Approximate values: calculated results with some random noise added.

The approximate HSE06 result for the energy to move the dopant from the silicon interior to the Si0.5Ge0.5 interior of the Si0.5Ge0.5/Si(001) heterojunction with Se on an interfacial Ge or Si site (1.69 x 10^14 cm^-2) (remark: the alloy is an ordered stand-in) is about 0.03 eV.
The value we adopt for the approximate HSE06 ΔE for solute transfer (bulk GaN → bulk AlN) of Si_Al or Si_Ga at the AlN/GaN(0001) interface (2.85 x 10^14 cm^-2) is 0.51 eV.
With exchange and correlation described by approximate r2SCAN, the partition energy ΔE (in Si − in Si0.75Ge0.25) for tellurium occupying germanium or silicon sites at the interface of silicon grown on (001)-oriented Si0.75Ge0.25 (1.66 x 10^14 cm^-2) (remark: the alloy is an ordered stand-in) is -0.1 eV.
With approximate HSE06, the energy to move the dopant from the silicon interior to the Si0.5Ge0.5 interior for Al in place of Ge or Si at the interface of Si0.5Ge0.5 on Si(001) (1.69×10¹⁴ per cm²) (remark: the alloy is an ordered stand-in) is about -0.39 eV.
If you need the energy to move the dopant from the germanium interior to the Si0.5Ge0.5 interior for Cu as an interstitial at the interface of Si0.5Ge0.5 on Ge(001) (1.55×10¹⁴ per cm²) (remark: another sort of site lies lower; the alloy is an ordered stand-in), approximate r2SCAN gives about -0.23 eV.
Density functional theory with approximate r2SCAN puts the ΔE for solute transfer (bulk GaN → bulk Al0.25Ga0.75N) for Al0.25Ga0.75N on GaN(0001) with H incorporated interstitially at the interface (2.85 x 10^14 cm^-2) at -0.05 eV.
For reference, the approximate r2SCAN impurity energy in bulk germanium relative to bulk silicon for Ge on (001) Si with B substitution for either Ge or Si at the interface (1.69 x 10^14 cm^-2) is about -0.46 eV.
We report the approximate r2SCAN impurity energy in bulk germanium relative to bulk silicon for interstitial Li at the Ge/Si(110) interface (1.59 x 10^14 cm^-2) as about -0.08 eV.
The approximate HSE06 data give the partition energy ΔE (in Ge − in Si0.25Ge0.75) for substitutional Sn on Ge or Si sites at the Ge/Si0.25Ge0.75(001) interface (1.59 x 10^14 cm^-2) (remark: the alloy is an ordered stand-in) as -0.06 eV.
As for antimony occupying the phosphorus site at the boundary between the In0.5Al0.5P layer and the underlying In0.5Ga0.5P(001) (1.55 x 10^14 cm^-2), the ΔE for solute transfer (bulk In0.5Ga0.5P → bulk In0.5Al0.5P) with approximate r2SCAN comes out at about 0.12 eV.
The ΔE for solute transfer (bulk InP → bulk In0.5Al0.5As) for B in place of Al or In at the interface of In0.5Al0.5As on InP(001) (1.43×10¹⁴ per cm²), according to approximate r2SCAN, is about 0.13 eV.
For the ΔE for solute transfer (bulk GaAs → bulk Al0.25Ga0.75As) of Al0.25Ga0.75As on GaAs(001) with H incorporated interstitially at the interface (1.56 x 10^14 cm^-2), approximate HSE06 yields -0.08 eV.
Based on approximate r2SCAN, the energy to move the dopant from the silicon interior to the Si0.5Ge0.5 interior for the Si0.5Ge0.5/Si(110) heterojunction with Bi on an interfacial Ge or Si site (1.19 x 10^14 cm^-2) (remark: the alloy is an ordered stand-in) is estimated at 0.0 eV.
Applied to bismuth occupying the arsenic site at the boundary between the Al0.5Ga0.5As layer and the underlying GaAs(001) (1.56 x 10^14 cm^-2), approximate r2SCAN gives the ΔE for solute transfer (bulk GaAs → bulk Al0.5Ga0.5As) as about 0.16 eV.
